Surrogate-model predictions

Within ML-estimated r²SCAN+rVV10, LuIr2(110) deposited on WB2(0001) is found to have a work of separation per unit area of 5.43 J m⁻².
Within ML-estimated r²SCAN+rVV10, NiSb2(101) deposited on BaTiF6(11-20) (remark: this method failed a lab check: work of separation) is found to have a work of separation per unit area of 0.25 J m⁻².
Within ML-estimated r²SCAN+rVV10, PtSe2(0001) deposited on PtGe2(010) is found to have a work of separation per unit area of 0.62 J m⁻².
Within ML-estimated r²SCAN+rVV10, Ti3AlN(111) deposited on TaO2(101) is found to have a work of separation per unit area of 3.68 J m⁻².
Within ML-estimated r²SCAN+rVV10, Pm-3m YbIn(111) on P6/mmm NbAu2(10-10) is found to have a work of separation per unit area of 3.2 J m⁻².
Within ML-estimated r²SCAN+rVV10, P4/nmm BiOCl(001) on P21/m PbTi3O7(001) is found to have a work of separation per unit area of 0.29 J m⁻².
Sr3SnO(100) deposited on FeNi3(100) was studied in ML-estimated r²SCAN+rVV10, where its work of separation per unit area equals 2.55 J m⁻².
ZrN(100) deposited on Nb2GaC(10-10) was studied in ML-estimated r²SCAN+rVV10, where its work of separation per unit area equals 2.8 J m⁻².
NbO(100) deposited on Zr5Ge3(10-10) was studied in ML-estimated r²SCAN+rVV10, where its work of separation per unit area equals 3.44 J m⁻².
I4/mmm Y2BiO2(001) on P63/mmc Pt2B(10-10) was studied in ML-estimated r²SCAN+rVV10, where its work of separation per unit area equals 3.36 J m⁻².
Within ML-estimated r²SCAN+rVV10, P63/mmc Tc(10-10) on Fm-3m Pt(100) is found to have a work of separation per unit area of 5.53 J m⁻².
Within ML-estimated r²SCAN+rVV10, HfB2(0001) deposited on cubic TaN(100) is found to have a work of separation per unit area of 4.12 J m⁻².
Fd-3m SrPd2(111) on F-43m SiGe(110) was studied in ML-estimated r²SCAN+rVV10 (remark: this method failed a lab check: work of separation), where its work of separation per unit area equals 2.07 J m⁻².
Pb(100) deposited on SrCO3(101) was studied in ML-estimated r²SCAN+rVV10 (remark: this method failed a lab check: work of separation), where its work of separation per unit area equals 0.34 J m⁻².
Within ML-estimated r²SCAN+rVV10, P42/mnm RuO2(100) on I41/amd HfSiO4(110) (remark: this method failed a lab check: work of separation) is found to have a work of separation per unit area of 1.89 J m⁻².
Within ML-estimated r²SCAN+rVV10, TiSb2(101) deposited on GdSb(100) is found to have a work of separation per unit area of 1.43 J m⁻².
LaMg(110) deposited on BiOI(001) was studied in ML-estimated r²SCAN+rVV10 (remark: this method failed a lab check: work of separation), where its work of separation per unit area equals 0.67 J m⁻².
Au(111) deposited on Ti3InN(100) was studied in ML-estimated r²SCAN+rVV10, where its work of separation per unit area equals 2.86 J m⁻².
Within ML-estimated r²SCAN+rVV10, Au(001) on a MoN-terminated MoN(11−20) substrate (remark: this method has passed no lab check, and failed one on pairs that react) is found to have an interface separation energy of 2.56 J m⁻².
Y5Ge3(10-10) deposited on Al(111) was studied in ML-estimated r²SCAN+rVV10, where its work of separation per unit area equals 2.23 J m⁻².
Within ML-estimated r²SCAN+rVV10, Cmc21 Rb2Se3(110) on P-3m1 Er2O2Se(0001) is found to have a work of separation per unit area of 0.4 J m⁻².
Within ML-estimated r²SCAN+rVV10, Al(111) deposited on WSe2(0001) (remark: this method failed a lab check: work of separation) is found to have a work of separation per unit area of 0.37 J m⁻².
Ag3Sn(100) deposited on Pt2Si(100) was studied in ML-estimated r²SCAN+rVV10, where its work of separation per unit area equals 2.34 J m⁻².
Cu(110) deposited on rhombohedral Ga2O3(01-12) was studied in ML-estimated r²SCAN+rVV10 (remark: this method failed a lab check: work of separation), where its work of separation per unit area equals 1.45 J m⁻².